orthorhombic PtV₃B₄(116) (space group #47) was studied in ML-r2SCAN, where its electron work function equals 4.79 eV.